Formula & Theory & Remark & Work of separation W$_{sep}$ [J m-2] \\
\hline
hexagonal Ti (0001) grown on cubic HfN (100) & ML-r²SCAN+rVV10 & this method failed a lab check & 3.41 \\
half-Heusler DyNiSb (110) grown on hexagonal InGaO$_3$ (10-12) & ML-r²SCAN+rVV10 & this method failed a lab check & 2.12 \\